## GeO6SbY in P42nm, no. 102
ML-r2SCAN+U and HSE06 results
max. e31,f (clamped film): 0.55 C/m²

## BiCoO6RuSr in Pc, no. 7, at a temperature of 300 K
ML-r2SCAN+U results
upper cut-off frequency enclosing 90% of the integrated spectral thermal conductivity κ(ω): 225 cm-1